Estimates, from a fitted model

For each compound: ML-estimated cell parameter a [angstroms]; ML-estimated melting point [K]; ML-estimated average atomic volume [Å³]
Cs₃Hf₂I₉ (P6₃/mmc): 8.82 1000 42
Gd₂.₈₉Ga₅.₁₁O₁₂ (Ia-3d): 12.36 2100 11.8
AlO₆TaZr (P4₂/mnm): 4.715 2100 11.0
FeLiS₂ (R-3m): 4.786 1200 18.6
C₁₂Ce₂₁Cr₈Sn₇ (Fm-3m): 10.26 1600 21
GdNa₃O₇Si₂ (P6₃/mcm): 9.77 1600 13.5
AlPdSn (F-43m): 6.107 1300 19.4
Cr₀.₆Mn₀.₆Zn₀.₀₄₈Fe₀.₅₅₂Co₀.₆Ni₀.₆O₄ (Fd-3m): 8.36 1700 10.2
Mg₃NRh (Pm-3m): 4.823 1400 14.5
SrNd2CuO5 (P4/mbm): 6.74 2200 13.9
CsNaGeF6 (P-3): 7.60 800 16.6
IIn₂La₂ (P6₃/mmc): 4.706 1500 31
LiAlLu4S8 (F-43m): 10.56 1700 21
F₆Li₃Tl (I4/mmm): 5.493 870 11.1
Cu₈.₀₆Pt₁.₆₉₄Al₀.₁B₃.₁₄₆ (P6₃/m): 7.18 1300 10.9
Ag₀.₄Ir₀.₆ (Fm-3m): 3.567 1700 15.1